Neural-network predictions.

With ML-HSE06 hybrid DFT, we obtain for Ca3Ge2Li2P4 (P-3m1, trigonal) an estimated energy band gap of 0.36 eV.
With ML-HSE06 hybrid DFT, we obtain for CsO8Se2Y (R3m, rhombohedral) an estimated energy band gap of 6.10 eV.
Calculations on Ho8Ti8Te21S3 (R-3) with ML-HSE06 hybrid DFT (remark: 4f levels left out) yield an estimated energy band gap of 0.82 eV.
With ML-HSE06 hybrid DFT, we obtain for C5H9NO3S (P-1, triclinic) an estimated energy band gap of 4.83 eV.
With ML-G0W0 with spin-orbit coupling, we obtain for Mg3B7N7Te3 (P1) an estimated energy band gap of 2.62 eV.
Calculations on ordered Mg0.5Zn0.5Tl2B2O5 (P-1, triclinic) with ML-GW (G0W0 from r2SCAN) yield an estimated energy band gap of 4.43 eV.
Calculations on ScHf2Ir2PtGaPbTe (Cm) with ML-HSE06 hybrid DFT yield an estimated energy band gap of 0.87 eV.
With ML-HSE06 hybrid DFT, we obtain for Ca2Ni3O8 (P4332) an estimated energy band gap of 2.67 eV.
Calculations on Br8C3 (R-3m, rhombohedral) with ML-HSE06 hybrid DFT yield an estimated energy band gap of 4.10 eV.
Calculations on NbNiO5 (Cmcm, orthorhombic) with ML-HSE06 hybrid DFT yield an estimated energy band gap of 0.16 eV.
Calculations on K3Sc3TcO8 (R-3m) with ML-HSE06 hybrid DFT yield an estimated energy band gap of 3.34 eV.
Calculations on Ca23Ga8HgO24Sb8 (P3, trigonal) with ML-DD-r2SCANH with spin-orbit coupling yield an estimated energy band gap of 1.20 eV.
Calculations on BaTi3Ga5 (Imm2) with ML-HSE06 hybrid DFT yield an estimated energy band gap of 0.00 eV.
With ML-HSE06 hybrid DFT, we obtain for CuS2Sn (Pm, monoclinic) an estimated energy band gap of 0.00 eV.
With ML-G0W0 with spin-orbit coupling, we obtain for AsCu2KS3 (P-1, triclinic) an estimated energy band gap of 1.98 eV.
Calculations on Y6HgTe3Se2 (C2/m) with ML-HSE06 hybrid DFT yield an estimated energy band gap of 0.00 eV.
Calculations on AgF6Rb2Ru (Fm-3m, cubic) with ML-HSE06 hybrid DFT yield an estimated energy band gap of 2.60 eV.
Calculations on BiLa3Se6 (Cmc2_1, orthorhombic) with an ML model of an optimally tuned hybrid with spin-orbit coupling yield an estimated energy band gap of 1.90 eV.
Calculations on GeMgS3 (Cmc2_1, orthorhombic) with ML-HSE06 hybrid DFT yield an estimated energy band gap of 2.53 eV.
With ML-HSE06 hybrid DFT, we obtain for NiO5Zn4 (Cm, monoclinic) an estimated energy band gap of 2.11 eV.
Calculations on AsBr8Cs3 (P6_3mc, hexagonal) with ML-HSE06 hybrid DFT yield an estimated energy band gap of 1.02 eV.
Calculations on CsHgO (C2/m, monoclinic) with ML-HSE06 hybrid DFT yield an estimated energy band gap of 2.44 eV.
Calculations on Na2NpPt2Se4 (C2/m, monoclinic) with ML-HSE06 hybrid DFT yield an estimated energy band gap of 0.00 eV.
With ML-HSE06 hybrid DFT, we obtain for F30Hg6Ni4Pd6S3Zn2 (P-1, triclinic) an estimated energy band gap of 2.37 eV.